crystal, symmetry, case, theory, remark, result
BaGd2O4, Pnma, -, ML-hybrid DFT (HSE06), -, predicted band gap Eg 4.68 eV
Hg0.6875Cd0.3125S0.8125Se0.1875/AlSb (substrate: InP(001)), -, -, ML-HSE06 with spin–orbit coupling, this method failed a lab check, valence band offset Ev(Hg0.6875Cd0.3125S0.8125Se0.1875) − Ev(AlSb) -1.07 eV
Eu3Ag2In9, #71, -, ML-DFT (r2SCAN), -, predicted band gap Eg 0.00 eV
InCrO3, #62, substitutional Cl on the O site (Cl(O)), ML-hybrid DFT (HSE06), further charges may be stable, transition level ε(+/0) measured from the VBM 3.12 eV
In0.4375Al0.3125Ga0.25As0.4375P0.5625/GaAs (substrate: GaAs(001)), -, -, ML-HSE06 with spin–orbit coupling, this method failed a lab check, conduction band offset Ec(GaAs) − Ec(In0.4375Al0.3125Ga0.25As0.4375P0.5625) -0.21 eV
CoAl2SnO6, #146, "migration of the O vacancy, ion charge: -2, path: the easiest", ML-r2SCAN on a learned potential's paths, -, migration energy barrier 1.29 eV
La3Nb3In3Bi7, #11, -, ML-DFT (r2SCAN), -, plasma energy ħω_p 2.26 eV
MgCdZn2P4, P21, (210) surface, ML-r2SCAN+rVV10, -, specific surface energy 0.84 J/m^2